formula & space group & system & method & remark & result \\
\hline
HoMg7Co8Rh14C2 & P4/mmm & - & ML-r²SCAN & - & formation energy -0.3 eV/atom \\
R-3 BaSnF6(10-10) on Fm-3m KBr(100) & - & - & ML-r²SCAN+rVV10 & this method failed a lab check & work of separation 0.3 J/m² \\
Rh(100)/1L GeS contact & - & - & ML-r²SCAN+rVV10 with HSE06 band edges & this method failed a lab check & electron barrier 0.8 eV \\
Ga$_2$MnO$_4$ & Imma & interstitial manganese & ML-HSE & further charges may be stable & transition level above valence band (+1/0) 1.9 eV \\
Ga2ZnB2O7 & Pba2 & - & ML-r²SCAN & - & predicted band gap 3.9 eV \\
CrF$_5$Sn & Immm & - & ML-HSE & - & predicted band gap 3.6 eV \\
Ba$_2$N$_4$NaRe & P2$_1$/m & - & ML-r²SCAN & - & formation energy -0.9 eV/atom \\
CdHgTe$_2$ & Pmn2$_1$ & cadmium-site samarium, in the growth limit that most favours this defect & ML-r²SCAN+rVV10 with HSE06 band edges & further charges may be stable & formation energy with Fermi level in mid gap 1.0 eV \\
CuP$_2$Se$_6$ & C2/c & - & ML-r²SCAN+rVV10 & without LO-TO splitting & highest zone-center phonon frequency 476 cm-1 \\
Mg$_6$Sr$_3$Zn$_5$ & Immm & - & ML-r²SCAN & - & plasma frequency 4.0 eV \\
(10$\bar{1}$2)-oriented Ag$_2$Ga$_2$In surface & P6$_3$/mmc & - & ML-r²SCAN & - & work function 4.2 eV \\
amorphous Ti68B21Nb11 & - & - & ML-r²SCAN & a learned potential made the glass & density 5.0 g/cm³ \\
(11$\bar{2}$0)-oriented Ca$_4$CuP$_3$ surface & P6$_3$/mmc & from the bulk band edges & ML-HSE & - & ionization energy 3.0 eV \\
HfTe$_2$/1L PtS$_2$ contact & - & - & ML-r²SCAN+rVV10 with HSE06 band edges & this method failed a lab check & electron barrier 0.7 eV \\
Ga$_2$Se$_7$Si$_2$ & C2/c & neutral selenium vacancy, selenium-rich environment & ML-r²SCAN & - & formation energy 1.7 eV \\
V$_2$B$_3$/ZnTe(110) Schottky junction & - & - & ML-r²SCAN & - & interface energy 2.0 J/m² \\
cubic BaO(100)/orthorhombic K$_2$S$_3$(100) interface & - & - & ML-r²SCAN+rVV10 & this method failed a lab check & work of separation 0.3 J/m² \\
Ag$_2$Br$_6$CeNa & R3 & - & ML-HSE & - & predicted band gap 4.0 eV \\
hcp Os(0001)/cubic Mo$_3$Ga(110) interface, lattice match 2 & - & - & ML-r²SCAN+rVV10 & this method failed a lab check & work of separation 5.8 J/m² \\
Al$_2$Be$_2$O$_5$ & C2/c & - & ML-r²SCAN & - & electronic permittivity 3.0 \\
MoO$_2$ & P$\bar{3}$m1 & oxygen-site chlorine & ML-r²SCAN+rVV10 with HSE06 band edges & further charges may be stable & transition level above valence band (0/-1) 1.5 eV \\
CrInO$_4$Zn & Imma & - & ML-r²SCAN+U & - & predicted band gap 2.4 eV \\
Ca in the Ti matrix (T = 900 K) & - & - & ML-r²SCAN & - & free energy of segregation to grain boundaries -0.3 eV \\
MgNa$_2$Se$_2$ & Ibam & - & ML-rev-vdW-DF2 & - & formation energy -1.2 eV/atom \\